1. a-S10Si27Te34Ti29: ML-r2SCAN+rVV10 (remark: a learned potential made the glass) mean coordination number ⟨r⟩ 5
2. As6Hf30Ti64 amorphous alloy: ML-r2SCAN+rVV10 (remark: a learned potential made the glass) mean coordination number ⟨r⟩ 12
3. a-C31Fe65O4 (2.838 g/cm3): ML-r2SCAN+rVV10 (remark: a learned potential made the glass; the potential biases the coordination) mean coordination number ⟨r⟩ 8
4. a-H36Te64 (2.053 g/cm3): ML-r2SCAN+rVV10 (remark: a learned potential made the glass; the potential biases the coordination) mean coordination number ⟨r⟩ 3
5. a-Ge10S75Te15: ML-r2SCAN+rVV10 (remark: a learned potential made the glass) mean coordination number ⟨r⟩ 2
6. a-Si0.57N0.37B0.06 (2.253 g/cm3): ML-r2SCAN+rVV10 (remark: a learned potential made the glass; the potential biases the coordination) mean coordination number ⟨r⟩ 3
7. a-H7Hf41N52 (2.427 g/cm3): ML-r2SCAN+rVV10 (remark: a learned potential made the glass; the potential biases the coordination) mean coordination number ⟨r⟩ 5
8. a-As22Se54Ti24: ML-r2SCAN+rVV10 (remark: a learned potential made the glass) mean coordination number ⟨r⟩ 4
9. amorphous Fe39Co25Al20Zr16: ML-r2SCAN (remark: a learned potential made the glass) mean coordination number ⟨r⟩ 12
10. a-Ge23Hf22S55: ML-r2SCAN+rVV10 (remark: a learned potential made the glass) mean coordination number ⟨r⟩ 4
11. amorphous Ta13Sn40Se47: ML-r2SCAN+rVV10 (remark: a learned potential made the glass) mean coordination number ⟨r⟩ 4
12. a-S11Sb33Te56: ML-r2SCAN+rVV10 (remark: a learned potential made the glass) mean coordination number ⟨r⟩ 3
13. a-Ge94P6: ML-r2SCAN+rVV10 (remark: a learned potential made the glass) mean coordination number ⟨r⟩ 4
14. a-C0.52Si0.48 (2.861 g/cm3): ML-r2SCAN+rVV10 (remark: a learned potential made the glass; the potential biases the coordination) mean coordination number ⟨r⟩ 4
15. a-Ga6Se36Te58: ML-r2SCAN+rVV10 (remark: a learned potential made the glass) mean coordination number ⟨r⟩ 2
16. a-Se26Te74: ML-r2SCAN+rVV10 (remark: a learned potential made the glass) mean coordination number ⟨r⟩ 2
17. Fe44Hf9La33Zr14 amorphous alloy: ML-r2SCAN (remark: a learned potential made the glass) mean coordination number ⟨r⟩ 12
18. a-As32Ge4Se18Te46: ML-r2SCAN+rVV10 (remark: a learned potential made the glass) mean coordination number ⟨r⟩ 2
19. a-Si–H (88 at.% Si and 12 at.% H, 2.649 g/cm3): ML-r2SCAN+rVV10 (remark: a learned potential made the glass; the potential biases the coordination) mean coordination number ⟨r⟩ 4
20. B4Co21Fe71P4 amorphous alloy: ML-r2SCAN (remark: a learned potential made the glass) mean coordination number ⟨r⟩ 13
21. Co8Fe88La4 amorphous alloy: ML-r2SCAN (remark: a learned potential made the glass) mean coordination number ⟨r⟩ 13
22. a-As7Ge22Se24Te47: ML-r2SCAN+rVV10 (remark: a learned potential made the glass) mean coordination number ⟨r⟩ 3
23. B3Fe80P3Ti14 amorphous alloy: ML-r2SCAN (remark: a learned potential made the glass) mean coordination number ⟨r⟩ 13
24. Co72Hf12Zr16 amorphous alloy: ML-r2SCAN (remark: a learned potential made the glass) mean coordination number ⟨r⟩ 12
25. Ni82Pt18 amorphous alloy: ML-r2SCAN (remark: a learned potential made the glass) mean coordination number ⟨r⟩ 12
26. a-Al15Ge20Se65: ML-r2SCAN+rVV10 (remark: a learned potential made the glass) mean coordination number ⟨r⟩ 3
27. Al32B12Co50Hf6 amorphous alloy: ML-r2SCAN (remark: a learned potential made the glass) mean coordination number ⟨r⟩ 12
28. a-La8Se42Sn7Te43: ML-r2SCAN+rVV10 (remark: a learned potential made the glass) mean coordination number ⟨r⟩ 3
29. amorphous N73H27 at 2.646 g/cm³: ML-r2SCAN+rVV10 (remark: a learned potential made the glass; the potential biases the coordination) mean coordination number ⟨r⟩ 4
30. a-Ge6Se33Te61: ML-r2SCAN+rVV10 (remark: a learned potential made the glass) mean coordination number ⟨r⟩ 2
31. Al24Mo15Zr61 amorphous alloy: ML-r2SCAN (remark: a learned potential made the glass) mean coordination number ⟨r⟩ 12
32. a-Ge30Sb45Te25: ML-r2SCAN+rVV10 (remark: a learned potential made the glass) mean coordination number ⟨r⟩ 3